Q: What does ML-HSE06 with spin–orbit coupling give for a Ga0.625In0.375As/Al0.25Ga0.75As0.5Sb0.5 heterostructure (substrate: InP(001)) (remark: this method failed a lab check)?
A: The VBO (In0.375Ga0.625As − Al0.25Ga0.75As0.5Sb0.5) is -0.22 eV.

Q: What does ML-HSE06 with spin–orbit coupling give for a MgTe0.1875Se0.8125/InSb0.0625As0.9375 heterostructure (substrate: InAs(001)) (remark: this method failed a lab check)?
A: The VBO (MgSe0.8125Te0.1875 − InAs0.9375Sb0.0625) is -1.34 eV.

Task: estimate the ML-HSE06 with spin–orbit coupling result for a Ge0.875Si0.125/ZnS0.5Se0.125Te0.375 heterostructure (substrate: In0.875Al0.125As(001)) (remark: this method failed a lab check).
Answer: VBO (Si0.125Ge0.875 − ZnS0.5Se0.125Te0.375) 1.03 eV

Task: estimate the ML-HSE06 with spin–orbit coupling result for InAs/In0.5Al0.5As0.0625P0.9375 on AlP0.25Sb0.75(001) (remark: this method failed a lab check).
Answer: VBO (InAs − In0.5Al0.5As0.0625P0.9375) 0.48 eV

Task: estimate the ML-HSE06 with spin–orbit coupling result for InP/In0.25Al0.75As on GaSb(001) (remark: this method failed a lab check).
Answer: VBO (InP − In0.25Al0.75As) -0.12 eV

Task: estimate the ML-HSE06 with spin–orbit coupling result for an In0.875Al0.125As0.0625P0.9375/AlSb0.1875As0.8125 heterostructure (substrate: InP(001)) (remark: this method failed a lab check).
Answer: VBO (In0.875Al0.125As0.0625P0.9375 − AlAs0.8125Sb0.1875) -0.27 eV

Q: What does ML-HSE06 with spin–orbit coupling give for In0.625Al0.375Sb/In0.8125Ga0.1875As0.5Sb0.5 on GaSb(110) (remark: this method failed a lab check)?
A: The VBO (In0.625Al0.375Sb − In0.8125Ga0.1875As0.5Sb0.5) is 0.25 eV.

Q: What does ML-HSE06 with spin–orbit coupling give for MgSe/InAs on CdS0.3125Se0.6875(110) (remark: this method failed a lab check)?
A: The VBO (MgSe − InAs) is -1.81 eV.